Output of a DFT surrogate (not simulated directly).

At the ML-HSE06 level, zircon-type erbium orthovanadate(101) (from the bulk band edges) (remark: 4f levels left out) shows an ionization potential of 6.94 eV.
According to ML-HSE06, Mg₂CO₄(100) (P4) (from the bulk band edges) has an ionization potential of 7.66 eV.
At the ML-r²SCAN level, Os₂La₅Ca₂Cl₂O₁₃(100) (C2/m) (from the bulk band edges) shows an ionization potential of 3.85 eV.
At the ML-HSE06 level, the (201) surface of Ba3(CO3)Cl4 (Pnma) (from the bulk band edges) shows an ionization potential of 7.14 eV.